Estimated by a model fitted to DFT

| compound | space group | case | functional | remark | result |
|---|---|---|---|---|---|
| hexagonal germanium(IV) oxide | - | Nb incorporated on the Ge sublattice paired with Li incorporated on the Ge sublattice | ML-estimated HSE06 | shallow levels aren't counted | transition level above valence band (+2/+1) 0.64 eV |
| ferroelectric orthorhombic hafnium(IV) oxide | - | W incorporated on the Hf sublattice paired with W incorporated on the Hf sublattice | ML-HSE06 | shallow levels aren't counted | transition level above valence band (+1/0) 3.56 eV |
| α-aluminum(III) oxide | - | N in an interstitial position paired with Fe incorporated on the Al sublattice | ML-estimated HSE06 | shallow levels aren't counted | transition level above valence band (-2/-3) 8.01 eV |
| quartz (silicon(IV) oxide) | P3221 | Li incorporated on the Si sublattice paired with Ge incorporated on the Si sublattice | ML-HSE06 | shallow levels aren't counted | transition level above valence band (-1/-2) 3.71 eV |
| diamond cubic elemental silicon | - | Mn in an interstitial position paired with Co in an interstitial position | ML-predicted HSE06 | shallow levels aren't counted | transition level above valence band (+2/+1) 0.56 eV |
| beta-gallium sesquioxide | - | P incorporated on the O sublattice paired with C incorporated on the O sublattice | ML-HSE06 | shallow levels aren't counted | transition level above valence band (+7/+5) 0.9 eV |
| zinc-blende SiGe | - | C in an interstitial position paired with B incorporated on the Ge sublattice, atomically ordered alloy | surrogate HSE06 | shallow levels aren't counted | transition level above valence band (0/-1) 0.64 eV |
| rhombohedral lanthanum aluminium oxide | - | Ta incorporated on the La sublattice paired with Se incorporated on the O sublattice | ML-HSE06 | shallow levels aren't counted | transition level above valence band (+2/+1) 3.93 eV |
| m-zirconium(IV) oxide | - | Fe in an interstitial position paired with Nb incorporated on the Zr sublattice | estimated HSE06 | shallow levels aren't counted | transition level above valence band (-1/-2) 5.19 eV |
| zinc-blende gallium monoarsenide | - | Zr incorporated on the Ga sublattice paired with F incorporated on the As sublattice | ML-predicted HSE06 | shallow levels aren't counted | transition level above valence band (+3/+1) 0.26 eV |
| HfSiO4 | I41/amd | Re on Hf's site next to interstitial H | ML-predicted HSE06 | shallow levels aren't counted | transition level above valence band (0/-1) 4.72 eV |
| α-germanium | - | substitutional Zn dopant paired with a substitutional Fe dopant | ML-estimated HSE06 | shallow levels aren't counted | transition level above valence band (0/-1) 0.03 eV |